Learned estimates of DFT results for known or invented materials.

With ML-r2SCAN+rVV10, we obtain for InGa3Sb4 in I-43m a hole mass of 0.307 m_e.
Calculations on Bi3V16O32 in P1 with ML-r2SCAN+U yield a hole mass of 9.4 m_e.
Calculations on BaZrSn4Se4S7 in P4/mbm with ML-r2SCAN+rVV10 yield a hole mass of 1.08 m_e.
With ML-r2SCAN+rVV10, we obtain for HgIF in P21/m a hole mass of 0.93 m_e.
Calculations on Na2ScLaTe4 in P2/m with ML-r2SCAN+rVV10 yield a hole mass of 0.61 m_e.
Calculations on LaZn2PuO2Te2 in P4mm with ML-r²SCAN yield a hole mass of 5.3 m_e.
Calculations on ErSeH in Pmmn with ML-r2SCAN+rVV10 yield a hole mass of 0.42 m_e.
With ML-r2SCAN+rVV10, we obtain for C11H13NiNO6 in P21 a hole mass of 8.4 m_e.